FeRhS3 in I4/m / ML-HSE06 / predicted E$_{g}$ 0.95 eV
Pd$_{8}$SbSi$_{2}$ in C2/m / ML-r2SCAN / plasma energy 4.74 eV
Sr8LaSc7Cu8Se24 in P1 / ML-r2SCAN / B$_{0}$ 57 GPa
NbO$_{7}$P$_{2}$Tl in Cm / ML-HSE06, on the structure from r²SCAN / HSE06 electronic dielectric constant 3.35